Machine-learning estimates for materials that may not exist (not simulated directly):

| Crystal | Space group | Method | Remark | Estimated band gap Eg [eV] |
|---|---|---|---|---|
| LiDyO2 | C222_1, orthorhombic | ML-DFT-HSE06 | 4f levels left out | 5.90 |
| Ba4Mn2Hf2O11 | P4/mmm, tetragonal | ML-DFT-HSE06 | - | 2.04 |
| Sr2La2O5 | Cmcm | an ML model of an optimally tuned hybrid with spin-orbit coupling | - | 5.35 |
| CsZnH3 | P6_3/mmc, hexagonal | ML-DFT-HSE06 | - | 3.89 |
| Na2ZnFeF7 | Imma, orthorhombic | ML-DFT-HSE06 | - | 4.36 |
| BeZnCd4S6 | I-42d, tetragonal | ML-HSEsol | - | 2.65 |
| Ca3Ba12NiSn16O48 | Fmm2 | ML-DFT-HSE06 | - | 2.78 |
| C3H4N9O3K | P-1, triclinic | ML-DFT-HSE06 | - | 3.70 |
| TlTiO(BiO4) | C2/c | ML-HSE06+D3 | - | 3.11 |
| Mg2Ga2O5 | P-3m1, trigonal | ML-GW (G₀W₀@r2SCAN) | - | 4.87 |
| Rb2TlYbCl6 | Fm-3m, cubic | ML-DFT-HSE06 | - | 2.40 |
| Cs2Na3HfBr39 | P-3m1 | ML-G0W0 with spin-orbit coupling | - | 3.06 |
| BaSn2Cl6 | C2/c, monoclinic | ML-DFT-HSE06 | - | 4.04 |
| Sr8As2O5 | Cmc2_1, orthorhombic | ML-DFT-HSE06 | - | 1.80 |
| K6Ba2HBr8Cl3 | Fm-3m, cubic | ML-DFT-HSE06 | - | 5.77 |
| FePd3As8 | R-3 | ML-DFT-HSE06 | - | 0.00 |
| B10H8Br2Te2Pb | C2/c | ML-DFT-HSE06 | - | 2.70 |
| Sb8I3Cl4O8F | P4mm, tetragonal | ML-DFT-HSE06 | - | 1.88 |
| Na2BiIO6 | Fm-3m | ML-DFT-HSE06 | - | 2.57 |
| KF2 | P1 | ML-DFT-HSE06 | - | 4.27 |
| Sc3H3WO9 | R3, rhombohedral | ML-DFT-HSE06 | - | 5.02 |
| Ba2GeO4 | Pnma, orthorhombic | ML-GW (G₀W₀@r2SCAN) | - | 6.72 |
| NiCoIr2 | P4/mmm | ML-DFT-HSE06 | - | 0.00 |
| ordered Cs0.5Na0.5GaS2 | C2/c, monoclinic | ML-DFT-HSE06 | - | 3.83 |